Provenance: each value below was estimated by a machine-learned model emulating the named method, and none was calculated or measured. Some random noise has been added.

At the ML-predicted r2SCAN level, the relaxed work of separation (cost per unit area of detaching the film, with the impurity on the more favourable face) for the W(110)-on-Hf-ended orthorhombic perovskite-type SrHfO3(101) interface carrying C at 0.22 monolayer coverage (remark: not checked against measurements) is 1.0 J/m2.
For the film-substrate work of separation (including relaxation, with the impurity remaining on the surface where it is more stable) of the AgMg(110)/Mg-ended aluminium diboride-type MgB2(0001) interface after the addition of an amount of H equivalent to 0.83 ML (remark: not checked against measurements), ML-predicted r2SCAN yields 0.64 J/m2.
Checked the ML-predicted HSE06 neutral binding energy (referenced to the two isolated neutral defects, positive if pairing is favoured) for an added Cu atom on top of the layer with P at a site normally held by Se as its nearest neighbour in monolayer MoSe2 and got about 1.96 eV.
According to ML-predicted HSE06, the binding energy (energy released when two neutral defects form a neutral pair) for hexagonal La2O3 with interstitial W sitting right next to Mo substituting for La equals 4.0 eV.
With exchange and correlation described by ML-predicted HSE06, the association energy (energy released on pairing, with all species neutral) for a defect pair in germanium with vanadium on the Ge sublattice next to Ag substituting for Ge is 0.7 eV.
For a single C interstitial next to Ru on the Zn sublattice in ZnO, the complex binding energy (sum of the two neutral formation energies minus that of the neutral pair) at the ML-predicted HSE06 level of theory is 3.5 eV.
For the Al3Sc(111)/WSi-ended W5Si3-type W5Si3(110) interface with 9.0 atoms/nm² of Cl (remark: not checked against measurements), the ML-predicted r2SCAN relaxed film-substrate work of separation is about 0.4 J/m².
Checked the ML-predicted HSE06 stepwise interstitial binding energy for a single Ti interstitial held at the Te2V complex in germanium (remark: all defects neutral) and got 2.4 eV.
Going by ML-predicted HSE06, the binding energy for the Si-on-Se substitution directly beside a single Te atom replacing Se in ZnSe (F-43m) (remark: all defects neutral) should be 0.1 eV.
Applied to an interstitial Ni atom where amorphous Zr0.9Y0.1O1.95 meets Si(001) (remark: an idealized interface; a learned potential made the glass), ML-predicted r2SCAN gives the segregation energy (best interface site versus semiconductor bulk, negative values favour pile-up) as 0.0 eV.
For Be on a host lattice site at the interface of ReSi on Si(111) (remark: an idealized interface), ML-predicted r2SCAN gives the segregation energy as -2.0 eV.
ML-predicted r2SCAN interface segregation energy (referenced to the dopant inside the semiconductor, negative if the best interface site attracts it) for a single C atom replacing Si at the interface of Si(001) with an overlayer of Ti2Ga3 (relaxed from COD 1522704) (remark: an idealized interface): -0.7 eV.
